- Nb2SiO5 (C2/c, monoclinic): ML-r2SCAN shear modulus 77 GPa